Al$_{0.8125}$Ga$_{0.1875}$Sb/In$_{0.8125}$Al$_{0.1875}$As interface, pseudomorphic on GaSb(001) by ML-HSE06+SOC (remark: this method failed a lab check) => CBO (In$_{0.8125}$Al$_{0.1875}$As relative to Al$_{0.8125}$Ga$_{0.1875}$Sb) -1.16 eV
In$_{0.75}$Al$_{0.25}$P/GaAs interface, pseudomorphic on In$_{0.25}$Al$_{0.75}$As(001) by ML-HSE06+SOC (remark: this method failed a lab check) => CBO (GaAs relative to In$_{0.75}$Al$_{0.25}$P) -0.33 eV
In$_{0.25}$Ga$_{0.75}$As$_{0.875}$Sb$_{0.125}$/GaAs$_{0.8125}$Sb$_{0.1875}$ interface, pseudomorphic on GaAs$_{0.625}$Sb$_{0.375}$(001) by ML-HSE06+SOC (remark: this method failed a lab check) => CBO (GaAs$_{0.8125}$Sb$_{0.1875}$ relative to In$_{0.25}$Ga$_{0.75}$As$_{0.875}$Sb$_{0.125}$) 0.16 eV
ZnO/Al$_{0.3125}$Ga$_{0.6875}$N interface, pseudomorphic on AlN(0001) by ML-HSE06+SOC (remark: this method failed a lab check) => CBO (Al$_{0.3125}$Ga$_{0.6875}$N relative to ZnO) 0.81 eV
Si$_{0.75}$Ge$_{0.25}$/In$_{0.5}$Ga$_{0.5}$Sb interface, pseudomorphic on Si(110) by ML-HSE06+SOC (remark: this method failed a lab check) => CBO (In$_{0.5}$Ga$_{0.5}$Sb relative to Si$_{0.75}$Ge$_{0.25}$) -0.30 eV
In$_{0.1875}$Al$_{0.3125}$Ga$_{0.5}$Sb/In$_{0.0625}$Al$_{0.9375}$Sb interface, pseudomorphic on In$_{0.875}$Al$_{0.125}$As(001) by ML-HSE06+SOC (remark: this method failed a lab check) => CBO (In$_{0.0625}$Al$_{0.9375}$Sb relative to In$_{0.1875}$Al$_{0.3125}$Ga$_{0.5}$Sb) 0.05 eV
In0.25Ga0.75As/Hg0.125Mg0.875S on GaAs(001) by ML-HSE06+SOC (remark: this method failed a lab check) => CBO (Hg$_{0.125}$Mg$_{0.875}$S relative to In$_{0.25}$Ga$_{0.75}$As) 0.31 eV
Hg0.125Mg0.875S/Al0.9375Ga0.0625P on MgS(001) by ML-HSE06+SOC (remark: this method failed a lab check) => CBO (Al$_{0.9375}$Ga$_{0.0625}$P relative to Hg$_{0.125}$Mg$_{0.875}$S) -0.09 eV
In$_{0.125}$Al$_{0.875}$As$_{0.3125}$Sb$_{0.6875}$/In$_{0.25}$Al$_{0.5625}$Ga$_{0.1875}$As$_{0.5625}$Sb$_{0.4375}$ interface, pseudomorphic on GaSb(001) by ML-HSE06+SOC (remark: this method failed a lab check) => CBO (In$_{0.25}$Al$_{0.5625}$Ga$_{0.1875}$As$_{0.5625}$Sb$_{0.4375}$ relative to In$_{0.125}$Al$_{0.875}$As$_{0.3125}$Sb$_{0.6875}$) -0.36 eV
In$_{0.1875}$Al$_{0.1875}$Ga$_{0.625}$As/GaAs interface, pseudomorphic on InP(001) by ML-HSE06+SOC (remark: this method failed a lab check) => CBO (GaAs relative to In$_{0.1875}$Al$_{0.1875}$Ga$_{0.625}$As) -0.06 eV
In0.5625Al0.1875Ga0.25As/Al0.625Ga0.375As0.625Sb0.375 on GaAs(001) by ML-HSE06+SOC (remark: this method failed a lab check) => CBO (Al$_{0.625}$Ga$_{0.375}$As$_{0.625}$Sb$_{0.375}$ relative to In$_{0.5625}$Al$_{0.1875}$Ga$_{0.25}$As) 0.50 eV
In$_{0.0625}$Al$_{0.8125}$Ga$_{0.125}$P/Al$_{0.375}$Ga$_{0.625}$P interface, pseudomorphic on GaAs(110) by ML-HSE06+SOC (remark: this method failed a lab check) => CBO (Al$_{0.375}$Ga$_{0.625}$P relative to In$_{0.0625}$Al$_{0.8125}$Ga$_{0.125}$P) 0.15 eV
AlAs/AlAs$_{0.0625}$Sb$_{0.9375}$ interface, pseudomorphic on GaSb(001) by ML-HSE06+SOC (remark: this method failed a lab check) => CBO (AlAs$_{0.0625}$Sb$_{0.9375}$ relative to AlAs) 0.66 eV
ZnS0.625Te0.375/In0.875Al0.125P on In0.25Ga0.75As(001) by ML-HSE06+SOC (remark: this method failed a lab check) => CBO (In$_{0.875}$Al$_{0.125}$P relative to ZnS$_{0.625}$Te$_{0.375}$) -0.28 eV
Si$_{0.84375}$Ge$_{0.15625}$/Si$_{0.9375}$Ge$_{0.0625}$ interface, pseudomorphic on Ge(110) by ML-HSE06+SOC (remark: this method failed a lab check) => CBO (Si$_{0.9375}$Ge$_{0.0625}$ relative to Si$_{0.84375}$Ge$_{0.15625}$) -0.05 eV
Zn$_{0.1875}$Cd$_{0.8125}$Se/Al$_{0.9375}$Ga$_{0.0625}$As$_{0.6875}$Sb$_{0.3125}$ interface, pseudomorphic on AlAs$_{0.6875}$Sb$_{0.3125}$(001) by ML-HSE06+SOC (remark: this method failed a lab check) => CBO (Al$_{0.9375}$Ga$_{0.0625}$As$_{0.6875}$Sb$_{0.3125}$ relative to Zn$_{0.1875}$Cd$_{0.8125}$Se) 0.94 eV